Properties predicted by machine learning for real and hypothetical materials.

At the ML-r2SCAN+U level, CrMgAgF₆ (space group P-31c, no. 163) shows a CBM effective mass of 7.3 m_0.
According to ML-r2SCAN, Cd₄In₂Ca₃ (space group C2/m, no. 12) has an unscreened plasma frequency of 4.08 eV.
According to ML-r2SCAN, the (11-21) surface of LuIr3P2 (space group P6/mmm) has a workfunction of 4.62 eV.
According to ML-r2SCAN, Hg₃Mg₆As₄S₄Br₄(101) (space group P222, no. 16) has an E_surf of 0.38 J/m2.
According to ML-r2SCAN+rVV10, amorphous Si67Sr15N10Zn8 oxide (remark: a learned potential made the glass) has a ΔE_form of -2.86 eV/atom.
At the ML-HSE06 level, a native oxygen interstitial (Oᵢ) in AlGd₃As₄O₁₆ (space group Cccm, no. 66) (remark: further charges may be stable) shows a (+/0) donor level above the valence band of 1.54 eV.
At the ML-r2SCAN level, non-crystalline GaSiSnOx (Ga:Si:Sn = 59:31:10) (remark: a learned potential made the glass) shows a static dielectric constant ε0 of 8.7.
According to ML-r2SCAN, Pd₂W₅Ti₃(103) (space group P4/mmm, no. 123) has an E_surf of 2.68 J/m2.